Values estimated by a neural network for materials that may not exist

ML-RPBE run on orthorhombic AgAuK(0 0 1) in Pmma, #51 finished: ΔE_Cl (RPBE) = -1.65 eV